Values estimated by a neural network for known or invented materials.

Formula	Space group	Case	Functional	Remark	Result
monolayer MoSe2 on TaN(100)	-	-	ML-r2SCAN+rVV10	-	unrelaxed interfacial cleavage energy 1.36 J/m^2
Y₂Se₂S	No. 12	-	ML-DFT (r2SCAN)	-	r2SCAN high-frequency relative permittivity 6.17
CoAl on c-BN(110)	-	-	ML-DFT (r2SCAN)	-	specific interface energy γ_i 3.76 J/m^2
ZnO/AlₓGa₁₋ₓN (x = 0.125) heterostructure (substrate: Al₀.₁₈₇₅Ga₀.₈₁₂₅N(101̄0))	-	-	ML-HSE06 + spin-orbit coupling	this method failed a lab check	barrier height for electrons going from ZnO to Al₀.₁₂₅Ga₀.₈₇₅N 0.49 eV
VTlCsS₃	No. 2	-	ML-hybrid DFT (HSE06)	-	predicted energy gap 1.95 eV
film of NiAl(110) (Pm3̄m) on Rb₂PbCl₆(111) (Fm3̄m)	-	-	ML-r2SCAN+rVV10 with HSE06 band edges	this method failed a lab check	E_c − E_F at the interface -0.32 eV
Zr₄₅Ta₃₃Si₂₂ glass (2.308 g/cm3)	-	-	ML-DFT (r2SCAN)	a learned potential made the glass	total dielectric constant (electronic + ionic) 17.7
CuMo2InS4	Pmn21	(110) surface	an ML model of the study of adsorption in HSE06+D4 (starting from r2SCAN's structures)	-	HSE06+D4 adsorption energy of hydrogen 0.19 eV